Estimates, from a fitted model

For each compound: ML-estimated bulk modulus [gigapascals]; ML-estimated Debye temperature θ_D [kelvin]
KBr0.99H0.01 is 15.2 170
strontium fluoroberyllate is 59 380
Ca1.8La0.2CoO4 is 130 480
CaH₈I₂O₄ is 20.2 220
Cu₀.₂₅Mn₀.₇₅H₄I₂O₈ is 30.4 280
TiPdF₆ is 15.5 300
Ga₃BiS₅ is 36.3 240
Zr₂GaS is 124 360
VCu2GeO5 is 96 380
Ti0.15Ge3.85O15 (I-43d) is 22.9 310
Ti₃Al₂CoO is 175 560
hexagonal Sr₂AlNi₉ (P6/mmm) is 115 360
Pb₂Zn(OF)₂ is 57 220
hexagonal TiReAlC (P6₃/mmc) is 205 490
Ga₀.₀₆Al₀.₉₄Ge₂O₄ is 59 390
LiHoCr₂Ag₂Se₆ is 60 210
Hf2GeC is 190 380
rubidium copper trifluoride is 48.5 300
Mg₀.₀₈Ni₀.₉₂O is 192 610
Cr₃Ni₂N is 226 510
Fe₁.₄₇Pt₀.₅₃ is 140 280
Sc2Ga3I6Br9 is 11.7 120
Na2P4Pd3O14 (P4/n) is 41.4 350
Rb₈In₄₄ is 28.2 150